Surrogate-model predictions

crystal	symmetry	case	theory	remark	result
HfZrO4	Pc	first-neighbour pair formed by La substituting for Hf and the Hf interstitial, an ordered alloy	ML-predicted HSE06	shallow levels aren't counted	-1/-2 charge-state transition energy above the VBM 5.13 eV
rutile GeO2	P42/mnm	first-neighbour pair formed by substitutional Zn on the Ge site and an interstitial Ni atom	ML-predicted HSE06	shallow levels aren't counted	thermodynamic 0/-1 level above the valence band 2.85 eV